Estimates, from a fitted model

Columns: ML-estimated lattice parameter a [Å]; ML-estimated thermal conductivity [W/m·K]
tetragonal Zn₀.₁₂Fe₀.₈₈Cu₂GeSe₄ (I-42m) | 5.644, 2.34
cubic Al-Co compound Al₂Co (Pa-3) | 6.274, 30.5
Ba0.0125Sr0.475Ca0.0125Y0.5FeSe3 (R-3c) | 9.37, 1.01
Ce6Cd23Si (Fm-3m) | 9.81, 13.1
hexagonal Ca-Ni-Sn compound Ca₃Ni₈Sn₄ (P6₃mc) | 6.41, 18.7
cubic K₀.₃₄Na₀.₆₆MgF₃ (potassium sodium magnesium fluoride) (Pm-3m) | 4.998, 4.02
cubic Pr₃SnCl₀.₀₄₅N₀.₈₅₅O₀.₀₅ (Pm-3m) | 5.040, 11.0
cubic YTaPN₃ (Fm-3m) | 5.553, 5.2
tetragonal YMnSbO (P4/nmm) | 4.087, 3.62
CaH3Ru (Pm-3m) | 4.117, 28.9
tetragonal K₂PdBr₂.₃Cl₁.₇ (P4/mmm) | 6.84, 1.09
rhombohedral Zr-Mn-Au compound Zr₃MnAu₅ (R-3) | 7.74, 6.9
Re0.85Mo0.15 (P42/mnm) | 4.927, 23.8
tetragonal Y₂Ge₂S₂O₅ (I4/mmm) | 5.667, 3.94
spinel Yb₂MnS₄ | 10.97, 2.42
SbTe (Fm-3m) | 5.358, 27.0